Machine-learning estimates for real and hypothetical materials (not calculations):

Formula & Space group & Theory & Ratio of bulk modulus to shear modulus \\
\hline
Sn4PtNi & P4/mmm, No. 123 & ML-r2SCAN & 3.14 \\
GaRh3Sc & Pm-3m, No. 221 & ML-r2SCAN & 2.28 \\
Co2OsYb & Pnma, No. 62 & ML-r2SCAN & 2.65 \\
TaCo2LaBa2O8 & P2/m, No. 10 & ML-r2SCAN+U & 2.07 \\
CrHfHgS4 & Imma, No. 74 & ML-r2SCAN & 2.94 \\
Al2GaCu3Ni3Au & R-3m & ML-r2SCAN & 4.06 \\
V2RhSe4 & C2/m, No. 12 & ML-r2SCAN & 1.70 \\
NiY2S & Cmcm, No. 63 & ML-r2SCAN & 2.08 \\
BiCu4Sr & F-43m, No. 216 & ML-r2SCAN & 3.45 \\
AlCs2P3O10 & P21/c, No. 14 & ML-r2SCAN & 1.77 \\
Zr8GaPd10Au & R3m & ML-r2SCAN & 4.25 \\
Mg2Li3K2P3 & Pnc2, No. 30 & ML-r2SCAN & 1.34 \\
CuBaGeO6 & P312, No. 149 & ML-r2SCAN & 2.71 \\
Bi3TeBr7 & P3m1, No. 156 & ML-r2SCAN+rVV10 & 1.87 \\
NbPbCoO6 & C2/c, No. 15 & ML-r2SCAN+U & 2.28 \\
BaFe2Pt3Rh16 & P63mc & ML-r2SCAN & 2.30 \\
PtPdCuIn & P4mm, No. 99 & ML-r2SCAN & 3.15 \\
Y4PtGa12 & Im-3m & ML-r2SCAN & 1.47 \\
Er5Si5Ag4C2 & I-42m, No. 121 & ML-r2SCAN & 1.81 \\
Cr6CaGe6 & Amm2, No. 38 & ML-r2SCAN & 1.051 \\
Zn2Ga2ReTi3 & P3m1, No. 156 & ML-r2SCAN & 2.00 \\
WSrCu2O6 & P21/c, No. 14 & ML-r2SCAN+U & 2.15 \\
La2BaSe4 & I-42d, No. 122 & ML-r2SCAN+rVV10 & 1.86 \\
SnZr6Si2 & P-62m, No. 189 & ML-r2SCAN & 1.84 \\
Pt7Dy3Ge4 & C2/m, No. 12 & ML-r2SCAN & 2.76 \\
K2Na3LiGa2N4 & Cc & ML-r2SCAN & 1.91 \\
RuMgLa & P-62m, No. 189 & ML-r2SCAN & 2.75 \\
IrW17Ta2 & P4/nmm, No. 129 & ML-r2SCAN & 2.04 \\
Y2Te3 (yttrium(III) telluride) & R-3, No. 148 & ML-r2SCAN+rVV10 & 1.62 \\
MgY2 & I4/mmm, No. 139 & ML-r2SCAN & 1.71 \\
Zr6N & P-31c, No. 163 & ML-r2SCAN & 2.06 \\
Sc2GaZn & P4/mmm & ML-r2SCAN & 1.68 \\